Surrogate-model predictions

P63mc MoN(10-10) on I-4 Cu2ZnSnSe4(001)
functional: estimated r2SCAN+rVV10
remark: this method failed a lab check: work of separation
W_sep: 1.57 J/m2